Source of all values: a machine-learned model estimating the named method's output, not calculations or measurements. Some random noise has been added.

The ML-estimated HSE06 number for the binding energy of the added interstitial of the vacancy-centred Zn4V cluster in silicon-I with an extra Mo atom between lattice sites attached (remark: all defects neutral) is about 1.9 eV.
If ML-estimated HSE06 is used for Cd on B's site next to interstitial N in BN (F-43m), the resulting E_bind for neutral defects (energy released on pairing) is about 1.4 eV.
Question: For a defect pair of a substitutional S impurity at the O site and Pd in an interstitial position (S_O–Pdᵢ) in cuprite (copper(I) oxide), what is the binding energy (positive if they attract) (between neutral defects) in ML-estimated HSE06? Answer: 0.6 eV.
We consider a substitutional Sb atom at the Yb/SiGe(110) interface (remark: an idealized interface), for which the ML-estimated r2SCAN interfacial dopant segregation energy is -1.9 eV.
For the binding energy (positive if they attract) (between neutral defects) of the F-P pair (F(O)–P(O)) in zircon-type HfO4Si, ML-estimated HSE06 yields about 4.0 eV.
